{"formula": "La₂Mg₃CdIr₆", "sg": "Pm3̄m, No. 221", "xc": "ML-r²SCAN", "bulk resistivity at room temperature [μΩ-cm]": 11.2}